Estimated by a model fitted to DFT

When Ta$_2$Se (001) on lithium cyanamide (101) is calculated with surrogate r2SCAN+rVV10 (remark: this method failed a lab check: work of separation), the separation work is 0.35 J/m2. We ran surrogate r2SCAN+rVV10 on Fd-3m LaRu2(111) on P6/mmm TaB2(0001) and found that its separation work is 4.29 J/m2. When Fm-3m Al(111) on Pnma Ca2Sn(100) is calculated with surrogate r2SCAN+rVV10 (remark: this method failed a lab check: work of separation), the separation work is 1.06 J/m2. When P63/mmc La(0001) on Cmcm Al2TiO5(010) is calculated with surrogate r2SCAN+rVV10 (remark: this method failed a lab check: work of separation), the separation work is 1.63 J/m2. When Pm-3m LiTl(110) on Fm-3m Co2MnGa(100) is calculated with surrogate r2SCAN+rVV10, the separation work is 2.36 J/m2. We ran surrogate r2SCAN+rVV10 on Pmmn Ag3Sn(100) on Fd-3m PrMg2(111) and found that its separation work is 1.97 J/m2. We ran surrogate r2SCAN+rVV10 on silver thiophosphate (010) on germanium monosulfide (100) and found that its separation work is 0.37 J/m2. When platinum (110) on RbLaO$_2$ (10$\bar{1}$4) is calculated with surrogate r2SCAN+rVV10 (remark: this method failed a lab check: work of separation), the separation work is 1.6 J/m2. We ran surrogate r2SCAN+rVV10 on yttrium nitride (100) on cesium oxide (0001) and found that its separation work is 0.26 J/m2. When Fm-3m ZrN(100) on P6/mmm SrAg5(10-10) is calculated with surrogate r2SCAN+rVV10, the separation work is 1.51 J/m2. When CoPt (101) on MgB$_9$N (10$\bar{1}$1) is calculated with surrogate r2SCAN+rVV10 (remark: this method failed a lab check: work of separation), the separation work is 3.59 J/m2. We ran surrogate r2SCAN+rVV10 on LaRh (010) on bismuth oxysulfide (110) (remark: this method failed a lab check: work of separation) and found that its separation work is 1.82 J/m2.